Task: estimate the ML-r²SCAN result for Sr4Zn3F14 in P-62m.
Answer: largest longitudinal piezoelectric stress constant 0.43 C/m2